These notes report only estimates from a machine-learned model of what the named methods would give, not calculations or measurements. Some random noise has been added.

System: an interstitial molybdenum atom added to a vacancy decorated with one Al on adjacent substitutional sites in diamond-cubic Ge (remark: all defects neutral); functional: estimated HSE06; incremental interstitial binding energy: 2.2 eV.
System: Mo(110) on Sc₂O₃(110) with 1/3 ML of fluorine where the two meet (remark: this method failed a lab check: a work of adhesion's change between two substrates); functional: estimated r2SCAN+rVV10; relaxed separation work: about 1.6 J m-2.
In this work, the overall binding energy for a monovacancy with three Mg substituted in its first shell in diamond cubic Si (Fd-3m) (remark: all defects neutral) at the estimated HSE06 level is about 5.4 eV.
What does estimated r²SCAN give for the film-substrate work of separation (including relaxation, with the impurity remaining on the surface where it is more stable) of the In(101)/TaSi₂(11-21) junction incorporating a sheet density of 6.9e14 hydrogen atoms per cm² (remark: not checked against measurements)? about 0.92 J m-2.
Property: interfacial dopant segregation energy; system: a single zirconium interstitial located at the Si(111)/Ca boundary (remark: an idealized interface); estimated r²SCAN value: -0.7 eV.
With exchange and correlation described by estimated HSE06, the binding energy (positive if they attract) (between neutral defects) for a N vacancy complexed with a P dopant on a B site in c-boron nitride is 3.79 eV.
Note that the estimated HSE06 E_bind (neutral pair from neutral constituents, energy cost of separating the pair) for Fe substituting for Zn complexed with an interstitial S atom (Fe_{Zn}–S_{i}) in ZnO (zinc oxide) is 2.88 eV.
For a single carbon interstitial at the Si(100) face beneath a layer of Ca (remark: an idealized interface), the segregation energy per atom (most stable interface position minus a position inside the semiconductor) expected from estimated r²SCAN is about -2.7 eV.
For the Pt(001)/ZrSiO₄(100) junction incorporating an amount of chlorine equivalent to 0.20 ML (remark: not checked against measurements), the estimated r²SCAN work of separation after relaxation is 0.0 J m-2.
Turning to a layer of Au(001) on a substrate of Ru-ended RuSi(111) with 3.4 atoms of oxygen per square nanometre sandwiched between them (remark: not checked against measurements), the estimated r²SCAN separation energy per unit area (after relaxation, impurity kept on the side that minimizes the energy) amounts to 1.42 J m-2.
With the estimated HSE06 functional, the binding energy (positive if they attract) (between neutral defects) for Li on Cd's site next to interstitial F in zinc-blende CdTe (F-43m) works out to 0.6 eV.
Based on estimated r2SCAN+rVV10, the work of separation after relaxation for an overlayer of In(101) on Al-ended V₂AlC(0001) with an amount of chlorine equivalent to 1.14 ML at the buried interface (remark: this method has passed no lab check, and failed one on pairs that react) is estimated at 1.1 J m-2.
Method: estimated HSE06; property: attachment energy (one extra neutral interstitial joining a neutral cluster, positive if bound); structure: interstitial chlorine held at a complex of one vacancy and four Sb on adjoining lattice sites in diamond cubic silicon; value: 0.53 eV.
